Learned estimates of DFT results for possibly hypothetical materials (not calculations).

When VOF₃ (vanadium trifluoride oxide) in P2₁2₁2₁ is calculated with ML-r²SCAN, the hydrostatic d coefficient magnitude is 0.00 pC/N.